Properties predicted by machine learning (not calculations):

Calculations on the interface of CaxPb1−xTiO3 (x = 0.5) with KTaxNb1−xO3 (x = 0.75), pseudomorphic on PrScO3(001) with an ML model of a dielectric-dependent hybrid + SOC (remark: this method failed a lab check) yield a hole barrier from the first layer into the second of 1.1 eV.
With ML-r²SCAN+rVV10, we obtain for RuPoBr6 [R-3] a mean electron mass of 1.5 m_e.
With ML-RPBE, we obtain for the Hg15S19(10-10) surface [P6_3/m] an adsorption energy of H by RPBE of -0.2 eV.
With ML-DFT-r2SCAN, we obtain for Pd2As on a GaN (000-1) substrate an interface energy of 1.5 J/m².
Calculations on monolayer arsenene on Mo(110) with ML-r²SCAN+rVV10 yield a unrelaxed work of separation of 2.1 J/m².
Calculations on a GaN channel with an a-Al0.9Si0.1N1.03 dielectric with ML-r²SCAN with hybrid band edges (remark: a learned potential made the glass; this method failed a lab check) yield an electron barrier of 1.1 eV.
With ML-r²SCAN with HSE06's shift, we obtain for Ge0.71Bi0.29O1.86 glass (remark: a learned potential made the glass; this method failed a lab check) an estimated Tauc gap of 4.3 eV.
Calculations on a Nb (110) coating on WB (110) with ML-r²SCAN+rVV10 (remark: this method failed a lab check) yield a work of separation of 4.6 J/m².
With ML-DFT-r2SCAN, we obtain for a neutral O vacancy in LiV2O4 [Pbcm] (O-rich) a defect formation energy of 4.8 eV.
Calculations on MgMoO4 [P2/c] with ML-r²SCANh (remark: without LO-TO splitting) yield a top optical phonon of 913 cm-1.
With ML-DFT-HSE06, we obtain for Cr2ScAcO8 [Imm2] an estimated band gap of 2.1 eV.
Calculations on AuCa2Si2 [Immm] with ML-DFT-r2SCAN yield a plasma frequency of 3.6 eV.
Calculations on Sr2AgSbBr2 [P63/mmc] with ML-DFT-HSE06 yield an estimated band gap of 0.9 eV.
With ML-DFT-r2SCAN, we obtain for the (111) surface of SrBeHF3 [Pnma] a surface energy of 0.6 J/m2.
With ML-DFT-r2SCAN, we obtain for the AuPt4Hg2Sr4(31-1) surface [C2] a surface energy of 0.8 J/m2.
With ML-DFT-r2SCAN, we obtain for a neutral fluorine vacancy (VF) in Mn3AsO4F3 [R3] (F-rich) a defect formation energy of 4.3 eV.
With ML-r²SCAN+rVV10, we obtain for the (001) surface of Au2TlBi2 [C2/m] a work function of 4.0 eV.
With ML-DFT-r2SCAN, we obtain for Ru17Cu7CrHf21 [P6/mmm] a plasma frequency of 2.6 eV.
With ML-r²SCAN+rVV10 with HSE06 band edges, we obtain for a film of cubic TiN (100) on rhombohedral ZnCO3 (10-14) (remark: this method failed a lab check) an electron barrier of 1.3 eV.
Calculations on an Au (111) coating on WC-terminated W2C (110) with ML-r²SCAN+rVV10 (remark: this method failed a lab check) yield a work of separation of 2.9 J/m².
Calculations on R-3m Ca2AsI(0001) on R-3m BaGeF6(11-20) with ML-r²SCAN+rVV10 (remark: this method failed a lab check) yield a work of separation of 0.2 J/m².
Calculations on monolayer ZrS2 contacted by Cd (0001) with ML-r²SCAN+rVV10 with HSE06 band edges (remark: this method failed a lab check) yield an electron barrier of 0.3 eV.
Calculations on YTi2Cr3Fe2O12 [P-1] with ML-r²SCAN+U+rVV10 yield an estimated band gap of 1.3 eV.
With ML-r²SCAN+rVV10, we obtain for Sn3Ni [P6_3/m] an estimated band gap of 0.0 eV.